Estimated by a model fitted to DFT

{"compound": "4H-SiC", "space_group": "P63mc", "system": "Al on Si's site next to Au on C's site", "method": "ML-predicted HSE06", "E_bind (positive means attraction) for p-type limit, EF = Ev [eV]": 1.47}
{"compound": "o-hafnia", "space_group": "No. 29", "system": "W-Ta pair (WHf–TaHf)", "method": "ML-estimated HSE06", "remark": "shallow levels aren't counted", "trap depth Ec − Et (+/0) [eV]": 1.49}